Estimates for ideal, clean interfaces

At the ML-estimated r2SCAN+rVV10 level, Pm-3m NdCd(100) on P4/mmm CuAu(001) shows an interface separation energy of 3.1 J m-2.

According to ML-estimated r2SCAN+rVV10, a hexagonal VP (10-10)/cubic VN (100) junction has an interface separation energy of 0.9 J m-2.

At the ML-estimated r2SCAN+rVV10 level, La(001) on LiCl(001) (rock salt structure) (remark: this method failed a lab check: a work of adhesion's change between two substrates) shows a work of interfacial separation per unit area of 0.3 J m-2.

According to ML-estimated r2SCAN+rVV10, a cubic Cu₃NbSe₄ (100)/tetragonal SrMoO₄ (001) junction has an interface separation energy of 0.8 J m-2.

At the ML-estimated r2SCAN+rVV10 level, an orthorhombic LaAsTe (001)/rhombohedral RbTmO₂ (10-11) junction shows an interface separation energy of 0.6 J m-2.

According to ML-estimated r2SCAN+rVV10, P4/mmm BaNb7O9(001) on Pm-3m Ti3InN(100) has an interface separation energy of 3.3 J m-2.

At the ML-estimated r2SCAN+rVV10 level, an orthorhombic YSi (001)/α-MoGe₂ (100) junction shows an interface separation energy of 2 J m-2.

At the ML-estimated r2SCAN+rVV10 level, a cubic ScS (100)/B2 HoMg (100) junction shows an interface separation energy of 1.9 J m-2.